ML-r2SCAN+rVV10 with HSE06 band edges predicts that monolayer h-BN on MoSi2(110) (remark: this method failed a lab check) has an n-type Schottky barrier of 2.61 eV.